Q: What does ML-HSE06 give for AlSnF7 (space group Pnna)?
A: The predicted band gap is 6.58 eV.

Q: What does ML-HSE06 give for LiBa2BiTe (space group P6_3/mmc, hexagonal)?
A: The predicted band gap is 1.36 eV.

Q: What does ML-HSE06 give for Ti11GaSn11BO36 (space group P1)?
A: The predicted band gap is 2.49 eV.

Q: What does ML-HSE06 give for Pb6Sb2O13 (space group Imm2, orthorhombic)?
A: The predicted band gap is 2.07 eV.

Q: What does ML-HSE06 give for Na7Ca2CuC4 (space group Imm2, orthorhombic)?
A: The predicted band gap is 0.00 eV.

Task: estimate the ML-HSE06 result for C12H14Cl2N2OS (space group P-1, triclinic).
Answer: predicted band gap 4.04 eV

Q: What does ML-G0W0 with spin-orbit coupling give for Ba3Dy2O6 (space group I4/mmm) (remark: 4f levels left out)?
A: The predicted band gap is 4.37 eV.

Q: What does ML-HSE06 give for CrGe8S7O32 (space group P1, triclinic)?
A: The predicted band gap is 3.04 eV.

Q: What does ML-HSE06 give for Ba4AlSbO8 (space group Cmmm, orthorhombic)?
A: The predicted band gap is 4.39 eV.

Task: estimate the ML-HSE06 result for PbBAsS4 (space group P2_1, monoclinic).
Answer: predicted band gap 2.72 eV

Q: What does ML-HSE06 give for CePtCl6 (space group C2/m)?
A: The predicted band gap is 1.78 eV.

Q: What does ML-HSE06 give for Cu7AuGa8O16 (space group C2/m)?
A: The predicted band gap is 2.25 eV.